compound; symmetry; system; functional; VBM depth below vacuum [eV]
triclinic Zr2La10SrRb2Te6O15 (011) surface; P-1; from the bulk band edges; ML-DFT (r2SCAN); 3.85